Surrogate-model predictions

With ML-estimated r2SCAN+rVV10, we obtain for a Ca(001)/Ta-terminated tungsten carbide-type TaN(10−11) stack (remark: this method has passed no lab check, and failed one on pairs that react) a reversible work per unit area to separate the interface into two free surfaces of 2.38 J m⁻².
Calculations on a tetragonal Ti5Si4(001)/hexagonal C(0001) stack with ML-estimated r2SCAN+rVV10 yield a work per unit area to separate the interface into two free surfaces of 0.92 J m⁻².
With ML-estimated r2SCAN+rVV10, we obtain for K(110) on C-ended Ti3AlC(001) (antiperovskite structure) (remark: this method has passed no lab check, and failed one on pairs that react) a reversible work per unit area to separate the interface into two free surfaces of 0.72 J m⁻².
With ML-estimated r2SCAN+rVV10, we obtain for a tetragonal Cu2HgGeS4(001)/tetragonal GeO2(100) stack a work per unit area to separate the interface into two free surfaces of 0.33 J m⁻².
With ML-estimated r2SCAN+rVV10, we obtain for Pm-3m HfRu(110) on I4/mmm In(101) a work per unit area to separate the interface into two free surfaces of 2.7 J m⁻².
Calculations on a hexagonal NbB2(0001)/cubic Laves phase LuIr2(111) stack with ML-estimated r2SCAN+rVV10 yield a work per unit area to separate the interface into two free surfaces of 6.07 J m⁻².
With ML-estimated r2SCAN+rVV10, we obtain for an orthorhombic Zr3AlN(001)/orthorhombic Nb3B4(101) stack a work per unit area to separate the interface into two free surfaces of 3.69 J m⁻².
Calculations on a cementite-type Cr3C(001)/Fe2P-type Pd2Si(10-10) stack with ML-estimated r2SCAN+rVV10 yield a work per unit area to separate the interface into two free surfaces of 4.56 J m⁻².
Calculations on an orthorhombic Y3Ge4(001)/hexagonal SrAg5(11-21) stack with ML-estimated r2SCAN+rVV10 yield a work per unit area to separate the interface into two free surfaces of 1.71 J m⁻².
Calculations on a rhombohedral NaTmS2(10-14)/cubic IrP3(100) stack with ML-estimated r2SCAN+rVV10 yield a work per unit area to separate the interface into two free surfaces of 0.92 J m⁻².
With ML-estimated r2SCAN+rVV10, we obtain for a Ti(0001)/Sr-terminated SrMoO3(001) stack (remark: this method has passed no lab check, and failed one on pairs that react) a reversible work per unit area to separate the interface into two free surfaces of 1.92 J m⁻².
Calculations on a hexagonal PtSb(10-10)/monoclinic NbSb2(001) stack with ML-estimated r2SCAN+rVV10 yield a work per unit area to separate the interface into two free surfaces of 1.81 J m⁻².
Calculations on Cmcm CrB(111) on P-4m2 AlInAs2(100) [zincblende (110)] with ML-estimated r2SCAN+rVV10 (remark: this method failed a lab check: work of separation) yield a work per unit area to separate the interface into two free surfaces of 1.81 J m⁻².
Calculations on a monoclinic BiO2(100)/monoclinic TiS3(001) stack with ML-estimated r2SCAN+rVV10 yield a work per unit area to separate the interface into two free surfaces of 0.24 J m⁻².
With ML-estimated r2SCAN+rVV10, we obtain for R3m NiS(11-20) on I41md TaAs(103) a work per unit area to separate the interface into two free surfaces of 1.15 J m⁻².
Calculations on a pyrochlore Bi2Ru2O7(100)/monoclinic NbTe2(10-1) stack with ML-estimated r2SCAN+rVV10 yield a work per unit area to separate the interface into two free surfaces of 0.57 J m⁻².
Calculations on a NaCl-type InTe(100)/cubic Ir3Ge7(100) stack with ML-estimated r2SCAN+rVV10 yield a work per unit area to separate the interface into two free surfaces of 1.16 J m⁻².
Calculations on a MAX-phase V2GaC(0001)/cubic LaRh2(100) stack with ML-estimated r2SCAN+rVV10 yield a work per unit area to separate the interface into two free surfaces of 3.85 J m⁻².
With ML-estimated r2SCAN+rVV10, we obtain for a monoclinic MoO2(010)/cubic ThN(111) stack a work per unit area to separate the interface into two free surfaces of 3.57 J m⁻².
Calculations on an A15 Nb3Te(110)/cubic ScPt(110) stack with ML-estimated r2SCAN+rVV10 yield a work per unit area to separate the interface into two free surfaces of 3.26 J m⁻².
With ML-estimated r2SCAN+rVV10, we obtain for a Ca(111)/YSi(111) stack (remark: this method has passed no lab check, and failed one on pairs that react) a reversible work per unit area to separate the interface into two free surfaces of 1.44 J m⁻².
Calculations on a cubic LaMg2(110)/body-centered cubic Li(100) stack with ML-estimated r2SCAN+rVV10 yield a work per unit area to separate the interface into two free surfaces of 1.26 J m⁻².
Calculations on a hexagonal WC(10-11)/cubic Sr3SnO(100) stack with ML-estimated r2SCAN+rVV10 yield a work per unit area to separate the interface into two free surfaces of 1.96 J m⁻².
Calculations on a cubic ScS(100)/tetragonal TiAl(101) stack with ML-estimated r2SCAN+rVV10 yield a work per unit area to separate the interface into two free surfaces of 1.68 J m⁻².
With ML-estimated r2SCAN+rVV10, we obtain for a fcc Cu(110)/orthorhombic CaAg(111) stack a work per unit area to separate the interface into two free surfaces of 2.22 J m⁻².
Calculations on an orthorhombic TiGe2(111)/cubic YP(100) stack with ML-estimated r2SCAN+rVV10 yield a work per unit area to separate the interface into two free surfaces of 0.95 J m⁻².
With ML-estimated r2SCAN+rVV10, we obtain for an orthorhombic OsP2(001)/hexagonal perovskite Ba5Nb4O15(0001) stack a work per unit area to separate the interface into two free surfaces of 1.01 J m⁻².
With ML-estimated r2SCAN+rVV10, we obtain for R-3 ZnSnF6(01-12) on P63mc GaN(11-20) a work per unit area to separate the interface into two free surfaces of 1.5 J m⁻².
With ML-estimated r2SCAN+rVV10, we obtain for a rhombohedral BaTiF6(01-12)/monoclinic HfS3(001) stack a work per unit area to separate the interface into two free surfaces of 0.22 J m⁻².
With ML-estimated r2SCAN+rVV10, we obtain for a cubic Cu3Au(110)/spinel MgSc2S4(110) stack (remark: this method failed a lab check: work of separation) a work per unit area to separate the interface into two free surfaces of 1.31 J m⁻².
With ML-estimated r2SCAN+rVV10, we obtain for a tetragonal TiAl3(001)/B2 NdZn(110) stack a work per unit area to separate the interface into two free surfaces of 2.52 J m⁻².
With ML-estimated r2SCAN+rVV10, we obtain for a CsCl-type VTc(100)/cubic HfC(100) stack a work per unit area to separate the interface into two free surfaces of 3.95 J m⁻².